Machine-learning estimates, not calculations

At the surrogate r2SCAN+rVV10 level, Cu3Au(111) on TiO2(100) (rutile structure) (remark: this method failed a lab check: a work of adhesion's change between two substrates) shows a work of separation of 0.8 J/m². According to surrogate r2SCAN+rVV10, Pm-3n Nb3Sn(110) on P63/mmc Mg(0001) has a work of separation of 2.6 J/m².